Machine-learning estimates, not calculations

We ran ML-predicted r2SCAN+rVV10 on iridium oxide (101) on Ca4P2O(001) (remark: this method failed a lab check: work of separation) and found that its work of separation is 1.7 J/m².

We ran ML-predicted r2SCAN+rVV10 on lanthanum(001) bonded to Zr-terminated orthorhombic perovskite-type strontium zirconate (010) (remark: this method failed a lab check: a work of adhesion's change between two substrates) and found that its work of separation is 1.67 J/m².

When titanium dioxide (101) (I41/amd) on CaNb2O4(010) is calculated with ML-predicted r2SCAN+rVV10, the work of separation is 1.43 J/m².

When Pm-3m MgAu(111) on Pmmn Ag3Sn(100) is calculated with ML-predicted r2SCAN+rVV10, the work of separation is 1.72 J/m².

We ran ML-predicted r2SCAN+rVV10 on thorium monotelluride (110) on Co2FeGa(100) and found that its work of separation is 2.97 J/m².

We ran ML-predicted r2SCAN+rVV10 on cadmium(0001) bonded to MnP-type nickel germanide (011) (remark: this method has passed no lab check, and failed one on pairs that react) and found that its work of separation is 1.41 J/m².

We ran ML-predicted r2SCAN+rVV10 on KSnAs(10-10) on lanthanum oxyfluoride (001) and found that its work of separation is 0.73 J/m².

We ran ML-predicted r2SCAN+rVV10 on SrAg5(11-21) on PdCoO2(0001) and found that its work of separation is 2.98 J/m².

We ran ML-predicted r2SCAN+rVV10 on Pm-3m BaSnO3(100) on Pbca ZnAs(001) and found that its work of separation is 1.2 J/m².

We ran ML-predicted r2SCAN+rVV10 on NbIr3(110) on cubic zinc sulfide (100) (remark: this method failed a lab check: work of separation) and found that its work of separation is 2.47 J/m².

We ran ML-predicted r2SCAN+rVV10 on P4/mbm Nb3B2(110) on I4/mcm TlSe(211) (remark: this method failed a lab check: work of separation) and found that its work of separation is 3.25 J/m².

When molybdenum(110) bonded to rock salt-type sodium chloride (001) is calculated with ML-predicted r2SCAN+rVV10 (remark: this method failed a lab check: a work of adhesion's change between two substrates), the work of separation is 0.46 J/m².

We ran ML-predicted r2SCAN+rVV10 on actinium dihydride (111) on HfRu(110) and found that its work of separation is 2.2 J/m².

When I4/mmm TiH2(101) on I4/mcm TlInTe2(110) is calculated with ML-predicted r2SCAN+rVV10 (remark: this method failed a lab check: work of separation), the work of separation is 0.96 J/m².

When Os(0001) on LiCl(110) (rock salt structure) is calculated with ML-predicted r2SCAN+rVV10 (remark: this method failed a lab check: a work of adhesion's change between two substrates), the work of separation is 0.66 J/m².

We ran ML-predicted r2SCAN+rVV10 on SrNbO3(101) on gallium arsenide (100) (remark: this method failed a lab check: work of separation) and found that its work of separation is 1.6 J/m².

We ran ML-predicted r2SCAN+rVV10 on Im-3m Fe(100) on P63/mmc Pt2Si3(10-10) and found that its work of separation is 3.9 J/m².

When beryllium(0001) bonded to silicon carbide (110) (zinc blende type) is calculated with ML-predicted r2SCAN+rVV10 (remark: this method failed its lab check), the work of separation is 2.7 J/m².

When rhodium(001) bonded to CrB-type tantalum monoboride (111) is calculated with ML-predicted r2SCAN+rVV10 (remark: this method has passed no lab check, and failed one on pairs that react), the work of separation is 5.81 J/m².

When yttrium tetraboride (001) on YNi2(100) is calculated with ML-predicted r2SCAN+rVV10, the work of separation is 4.71 J/m².

We ran ML-predicted r2SCAN+rVV10 on Pm-3m HfIr3(100) on I41/amd Mo2N(001) and found that its work of separation is 4.5 J/m².

We ran ML-predicted r2SCAN+rVV10 on Ca3SnO(110) on trigonal germanium dioxide (10-11) and found that its work of separation is 2.57 J/m².

We ran ML-predicted r2SCAN+rVV10 on platinum monogermanide (001) on indium fluoride (01-12) (remark: this method failed a lab check: work of separation) and found that its work of separation is 0.69 J/m².

We ran ML-predicted r2SCAN+rVV10 on sodium(111) on silicon carbide (111)B (F-43m) (remark: this method failed a lab check: work of separation) and found that its work of separation is 2.18 J/m².